Machine-learned estimates follow: all values approximate what the named method would give, and none is a calculation or measurement. Some random noise has been added.

Applied to a film of Ta(110) on tetragonal zirconia-type HfO2(101) with 3.0 nitrogen atoms per square nanometre at the interface (remark: not checked against measurements), surrogate r2SCAN gives the relaxed interfacial work of separation as about 1.69 J/m^2.
Estimated relaxed work of separation (impurity left on the energetically preferred surface) for a layer of W(110) on a substrate of B-terminated Mo2B(001) with 9.8e14 atoms/cm² of fluorine sandwiched between them (remark: not checked against measurements) (surrogate r2SCAN): 0.19 J/m^2.
For the film-substrate work of separation (including relaxation, with the impurity remaining on the surface where it is more stable) for a film of Ag(111) on baddeleyite-type HfO2(111) with aluminum at a dose of 2.1e14 cm^-2 at the interface (remark: not checked against measurements), the surrogate r2SCAN value is 0.8 J/m^2.
For reference, the surrogate r²SCAN+rVV10 relaxed adhesion energy (work per area to split the interface, minimized over which surface keeps the impurity) for the Ti(0001)/ZnF2(100) boundary decorated with sulfur at 2.7 atoms per nm² (remark: this method has passed no lab check, and failed one on pairs that react) is 2.7 J/m^2.
The short answer is that the surrogate r2SCAN relaxed work of separation (impurity left on the energetically preferred surface) for Cu(111) deposited over an amount of boron equivalent to 0.15 ML on BaO-terminated BaZrO3(001) (remark: not checked against measurements) is 1.9 J/m^2.
The surrogate r2SCAN value of the relaxed interfacial work of separation for the Cu(001)/polar orthorhombic hafnia-type HfO2(110) junction incorporating 5.5 atoms of aluminum per square nanometre (remark: not checked against measurements) is about 2.4 J/m^2.
What does surrogate r2SCAN give for the relaxed work of separation (impurity left on the energetically preferred surface) of Ir(001) on Pd2Si(0001) with zirconium impurities at 1.1e15 cm⁻² between them (remark: not checked against measurements)? 3.5 J/m^2.
With exchange and correlation described by surrogate r2SCAN, the work of separation for LiNbO3(11-20) covered first with 4.9 atoms/nm² of titanium and then with Cd(0001) (remark: not checked against measurements) is 0.77 J/m^2.
Q: What is the surrogate r2SCAN interfacial work of separation (both surfaces relaxed, impurity retained by the one that binds it more strongly) for the CuZn(110)/Ni2Si(210) boundary decorated with boron at a coverage of 1/3 ML (remark: not checked against measurements)? A: 2.5 J/m^2.
With exchange and correlation described by surrogate r2SCAN, the relaxed film-substrate work of separation for a layer of Pb(001) on a substrate of Ta-terminated TaB2(0001) with 1.2e15 nitrogen atoms per square centimetre sandwiched between them (remark: not checked against measurements) is 0.57 J/m^2.
For the Na(110)-on-TaN-terminated ε-TaN-type TaN(0001) interface carrying 6.4 atoms of fluorine per square nanometre (remark: this method has passed no lab check, and failed one on pairs that react), we find the surrogate r²SCAN+rVV10 relaxed adhesion energy (work per area to split the interface, minimized over which surface keeps the impurity) to be 1.4 J/m^2.
Estimated relaxed work of separation (impurity left on the energetically preferred surface) for an interface holding titanium at 3/4 monolayer coverage between Pd(001) and TiN(001) (remark: not checked against measurements) (surrogate r2SCAN): about 2.9 J/m^2.
Using surrogate r2SCAN, we find that the impurity-modified work of separation for the Nb(110)/BaO-terminated BaTiO3(001) stack with boron at a coverage of 0.50 ML between the layers (remark: not checked against measurements) is 1.1 J/m^2.
